Provenance: each value below was estimated by a machine-learned model emulating the named method, and none was calculated or measured. Some random noise has been added.

Surrogate HSE06 pairwise binding energy for the nearest-neighbour pair of the Zr interstitial and one As atom in place of a host Ge atom in Ge (Fd-3m) (remark: all defects neutral): about 0.6 eV.
For one In atom in place of a host Si atom where Nb3Sn (relaxed from COD 1523423) meets Si(110) (remark: an idealized interface), the surrogate r2SCAN segregation energy (final minus initial energy as the dopant leaves the semiconductor interior for the best interface site) is about -1.4 eV.
The surrogate r2SCAN functional places the interface segregation energy for In on a host lattice site at the buried interface of ZrGe-covered Si(001) (remark: an idealized interface) at -1.6 eV.
Estimated work of separation after relaxation for Fe(110) on delafossite-type PdCoO2(01-12) with 8.1e14 Si atoms per square centimetre trapped beneath the film (remark: this method has passed no lab check, and failed one on pairs that react) (surrogate r2SCAN+rVV10): 2.8 J/m².
The entry for a single N interstitial in the first coordination shell of N occupying one Si site in Si (Fd-3m) records the surrogate HSE06 binding energy (neutral pair relative to its separate neutral parts, positive if bound) as 1.96 eV.
The table lists the surrogate r2SCAN+rVV10 work of separation after relaxation for Rh(001) on quartz-type SiO2(0001) with 2.9e14 atoms/cm² of Mg between them (remark: this method failed a lab check: a work of adhesion's change between two substrates) as 0.53 J/m².
If surrogate r2SCAN is used for the Pd(001)/delafossite-type PtCoO2(11-20) stack with 0.55 ML of Mn between the layers (remark: not checked against measurements), the resulting relaxed work of separation (cost per unit area of detaching the film, with the impurity on the more favourable face) is 2.7 J/m².
Note on an interstitial Zr atom next to substitutional Cr on the Zn site in InGaZnO4: neutral-pair binding energy (positive when the pair is more stable than its separate neutral parts) with surrogate HSE06 is -0.26 eV.
System: the first-neighbour pair formed by Ag occupying one Ge site and Bi substituting for Ge in Ge (Fd-3m) (remark: all defects neutral); functional: surrogate HSE06; defect-pair binding energy: 1.4 eV.
Applied to La2O3 (P-3m1) with an interstitial Ni atom sitting right next to N occupying one O site, surrogate HSE06 gives the defect-pair binding energy (all species neutral, positive for attraction) as 3.42 eV.
The interfacial segregation energy (energy at the preferred interface site, taking the semiconductor interior as zero) obtained with surrogate r2SCAN for the Sn-on-Si substitution at the interface that Si(001) forms with HfMo2 (remark: an idealized interface) is -0.5 eV.
In the surrogate HSE06 description of a complex of substitutional Si on the Ge site and the Fe interstitial at nearest-neighbour separation in germanium, the binding energy (drop in energy from two distant neutral defects to one neutral pair) is 0.53 eV.
Modelling the NiGe/Si(001) heterointerface hosting Te on a host lattice site (remark: an idealized interface) with surrogate r2SCAN, one finds that the segregation energy (energy change on moving the dopant from inside the semiconductor to its most stable interface site) is -2.4 eV.
Surrogate r2SCAN | NbO on Ge(111) with an extra Ag atom between lattice sites at the interface (remark: an idealized interface) | bulk-to-interface segregation energy | -2.55 eV
